Estimates, from a fitted model

Columns: ML-estimated atomic volume [Å³]; ML-estimated modulus of elasticity [GPa]; ML-estimated Debye temperature θ_D [kelvin]
Dy₁.₉₈La₀.₀₂Ge₂O₇ | 13.1 163 439
SnPbSe2 | 28 63 184
K₅Mo₂₁S₂₃ | 21 58 248
Ti₃Al₀.₄In₀.₆ | 17.6 141 405
AsI₂SeF₆ | 22 15.7 141
Li₃HoGe₂O₇ | 11.7 124 469
C₅H₈Cl₃FePt | 12.7 17.5 224
C₁₆H₁₄Co₃O₁₂ | 10.3 27.8 336
P-3m1 LiMg₂AgS | 18.0 74 336
Pr₃Mg₃I₂ | 30 51 203
Cs₃ZrMo₂HO₁₃ | 18.0 35.1 221
P-6 InO₇PPb₃ | 15.5 68 237
GdSn0.4La0.6 | 32 60 182
BSbH₉C₆Cl₃ | 13.4 10.9 205
lithium aluminum tetrafluoride (LiAlF₄) | 10.3 117 602
EuGe6As4S6 | 23 54 250
Sc₂Zn₁₇ | 15.4 148 386
ZrMn₂Zn₂SiGe₂ | 15.0 187 401
I4₁/amd Ce₃Pt₂₂ | 16.9 179 230
Fmmm Cs2As3 | 39 19.3 136
LiPrMo2O8 | 13.6 82 341
Te₈AlMo₄ | 25 77 217
K₂SrNb₂O₇ | 14.5 135 446
Ba₂Al₂V₅C₇ | 13.5 205 506
Te₂H₆C₃SO₃F₃ | 13.4 16.0 200
R3m BS₀.₉₅Te₀.₀₅ | 14.7 95 476
Hg₂Au₃O₂ | 17.9 39.3 120
La₃LiCl₂O₄ | 17.4 100 328
P63/mmc La1.2Dy0.8Ni7 | 14.8 141 317
YSiPt | 18.4 171 303
ZrV₂F₂O₆ | 14.5 73 360
KSmC₂O₇ | 13.2 65 363